All results below come from a machine-learned surrogate that estimates what the named method would give; none is a calculation or measurement. Some random noise has been added.

With the ML-r2SCAN+rVV10 functional, the relaxed work of separation (cost per unit area of detaching the film, with the impurity on the more favourable face) for bixbyite-type Sc2O3(110) coated with Au(001), with 5.9 H atoms per square nanometre at the boundary (remark: this method failed a lab check: a work of adhesion's change between two substrates) works out to 1.08 J/m2.
[ML-HSE06] The binding energy (cost of moving the two defects far apart, all species neutral) for the nearest-neighbour pair of the Nb interstitial and one Fe atom in place of a host Si atom in Si is about 2.6 eV.
With the ML-HSE06 functional, the defect-pair binding energy (all species neutral, positive for attraction) for the H interstitial directly beside Li occupying one Ga site in InGaAs2 (P-4m2) works out to 1.8 eV.
In ML-HSE06, the binding energy (drop in energy from two distant neutral defects to one neutral pair) associated with SiGe containing the Zr interstitial and vanadium at a site normally held by Si as nearest neighbours is about 1.57 eV.
For a system consisting of the Au(111)/rock salt-type TiN(001) boundary decorated with 7.8e14 S atoms per square centimetre (remark: not checked against measurements), the ML-r2SCAN relaxed film-substrate work of separation is 0.5 J/m2.
Next is Au(001) in contact with Sc2O3(110) (bixbyite structure) across an interface containing Mg at an areal density of 12.5 nm^-2 (remark: not checked against measurements), where ML-r2SCAN puts the work of separation at about 1.5 J/m².
The ML-HSE06 data give the pair dissociation energy (energy needed to split the neutral pair into isolated neutral defects) for the nearest-neighbour pair of one Zr atom in an interstitial position and the S_i defect in SiGe as 1.48 eV.
For a complex of Co at an interstitial site and the Al_Ge substitutional defect at nearest-neighbour separation in Ge, the defect-pair binding energy (all species neutral, positive for attraction) expected from ML-HSE06 is 0.80 eV.
Checked the ML-HSE06 neutral complex binding energy for interstitial Pd and a single Cl interstitial on neighbouring sites in silicon and got about 1.1 eV.
The ML-r2SCAN value of the interfacial dopant segregation energy for a substitutional Si atom in the interfacial region of Hf2Cu/Ge(001) (remark: an idealized interface) is -0.2 eV.
Q: What is the ML-HSE06 defect-defect binding energy for the nearest-neighbour pair of substitutional Al on the Si site and the N-on-Si substitution in SiGe (remark: all defects neutral)? A: 1.23 eV.
Property: segregation energy (minimum dopant energy over interface sites minus its energy within the semiconductor); system: interstitial Ni at the interface of SiGe(110) with an overlayer of WSi2 (remark: an idealized interface); ML-r2SCAN value: -1.1 eV.
The ML-r2SCAN prediction for the interface segregation energy of an interstitial Ta atom at an interface site in the Pt3In/Si(110) stack (remark: an idealized interface) is about -2.8 eV.
Our ML-r2SCAN estimate of the segregation energy (negative when the best interface site is more stable than a site inside the semiconductor) for interstitial N at the PtGe/Si(001) interface (remark: an idealized interface) is about -2.0 eV.
Entry for an interstitial Mn atom immediately neighbouring the Al_i defect in hexagonal La2O3: ML-HSE06 pair dissociation energy (energy needed to split the neutral pair into isolated neutral defects) = 0.52 eV.
With ML-r2SCAN, the segregation energy per atom (most stable interface position minus a position inside the semiconductor) for Cu at an interstitial site at the junction of HfZn2 and Si(110) (remark: an idealized interface) is about -1.96 eV.
